These calculated values have been blurred a little, so none is exact

Task: estimate the approximate HSE06 result for S on C's site next to S on C's site in 4H-SiC (remark: S_C–S_C(+4) may not be converged).
Answer: CBM-referenced depth of ε(+4/+3) 1.9 eV